Estimated by a model fitted to DFT

ferroelectric orthorhombic hafnium(IV) oxide, Y-for-Hf substitution complexed with a Cr interstitial (Y$_{\mathrm{Hf}}$–Cr$_{\mathrm{i}}$)
functional: estimated HSE06 hybrid DFT
remark: shallow levels aren't counted
(0/-) level relative to the valence band maximum: 4.03 eV